Neural-network predictions (not simulated directly)

NbS₄ (niobium sulfide) [Cmc2₁] by ML-r²SCAN+rVV10 → electron mass (along c) 0.97 m_e
YPtGaAu [F-43m] by ML-r2SCAN → reflectance (450 nm) 39.3 %
Mg₂NbN₃ (magnesium niobium nitride) [P1̄] by ML-r2SCAN → electron density of states mass 0.97 m_e
WK₃OSe₃Cl [Pca2₁] by ML-r²SCAN+rVV10 → electron mass (along c) 2.15 m_e